Formula; Theory; Remark; Estimated electronic gap counting tail states [eV]
amorphous As63Sc31Ta6 oxynitride with 27% N; ML-r²SCAN; a learned potential made the glass; 2.71
amorphous Ca30.1Si12.4Ti1.8O50.1N5.6; ML-HSE06; a learned potential made the glass; 4.12